Estimated by a model fitted to DFT

Compound  Symmetry  System  Theory  Remark  Result
polar orthorhombic HfO2  Pca2_1  Ba–Y complex (Ba_Hf–Y_Hf)  ML-HSE06 hybrid DFT  shallow levels aren't counted  (−/0) CTL above the VBM 0.9 eV
hexagonal GaN  -  Hf–Cr complex (Hf_Ga–Cr_i)  ML-predicted HSE06 hybrid DFT  shallow levels aren't counted  (3+/4+) CTL above the VBM 0.1 eV